Zr₃Mo₂O₉ in R3̄
functional: ML-r2SCAN meta-GGA
ΔEf: -2.99 eV per atom